Ru(101̄0) contact to CaH₂(011), lattice match 3
functional: ML-r²SCAN+rVV10 with HSE06 band edges
remark: this method failed a lab check
Schottky barrier to the conduction band: 1.05 eV

AuF₆Y (C2)
functional: ML-r²SCAN
E_form: -2.77 eV per atom

Ge₂Mn₂Nd₂Ni₄S₄Se₇ (P1)
functional: ML-r²SCAN
remark: without LO-TO splitting
ω_max(Γ): 361 cm⁻¹

Ti(0001)/fluorite-structured NiSi₂(111)
functional: ML-r²SCAN+rVV10
remark: this method failed a lab check
ideal work of separation (W_sep): 4.05 J/m^2

GaAs/Al₀.₁₂₅Ga₀.₈₇₅As₀.₉₃₇₅Sb₀.₀₆₂₅ heterostructure grown on In₀.₀₆₂₅Ga₀.₉₃₇₅As(001)
functional: ML-HSE06+SOC
remark: this method failed a lab check
VBO (first layer relative to the second layer): -0.02 eV

hexagonal MoS₂(0001) on an AlInN₂(010) [wurtzite (10-10)] substrate
functional: ML-r²SCAN+rVV10
remark: this method failed a lab check
separation work: 0.52 J/m^2

amorphous SiWHfNaOx (Si:W:Hf:Na = 37:29:23:11)
functional: ML-r²SCAN+rVV10
remark: a learned potential made the glass
formation energy: -2.81 eV per atom

Cd₂MnO₆Sb (C2/m)
functional: ML-HSE06
estimated band gap: 2.75 eV

amorphous As–Sb–Se (30 at.% As, 32 at.% Sb and 38 at.% Se)
functional: ML-r²SCAN+rVV10
remark: a learned potential made the glass
formation energy: -0.04 eV per atom

BaCuO₇Se₂ (Ama2), (0 1 0) surface, from the bulk band edges
functional: ML-r²SCAN
VBM depth below vacuum: 6.37 eV

Fm-3m Pd(100) on R-3m Bi2Te3(0001)
functional: ML-r²SCAN+rVV10 with HSE06 band edges
remark: this method failed a lab check
Schottky barrier to the conduction band: -0.45 eV

Na5SnAs3Te (P1)
functional: ML-HSEsol
estimated band gap: 1.34 eV

ZnW/SiO₂
functional: ML-r²SCAN
remark: a learned potential made the glass; this method failed a lab check
metal gate effective work function: 4.01 eV

Ca₂In deposited on AlN(0001)
functional: ML-r²SCAN
interfacial energy per unit area (γ_int): 1.35 J/m^2

TiH2 on diamond(001)
functional: ML-r²SCAN
interfacial energy per unit area (γ_int): 3.05 J/m^2

O₃SiZn (P1̄)
functional: ML-r²SCAN+U+rVV10
modulus of rigidity (G): 36.1 GPa